Machine-learning estimates for real and hypothetical materials

Rh, dilute Ti impurity by ML-r2SCAN meta-GGA => enthalpy of dissolution of the solute from its elemental form -2.68 eV
Cr in Im-3m, dilute Ag solute by ML-r2SCAN meta-GGA => enthalpy of dissolution of the solute from its elemental form 1.91 eV
Mo, dilute Pt impurity by ML-r2SCAN meta-GGA => enthalpy of dissolution of the solute from its elemental form 0.33 eV
bct In, dilute Re impurity by ML-r2SCAN meta-GGA => enthalpy of dissolution of the solute from its elemental form 2.61 eV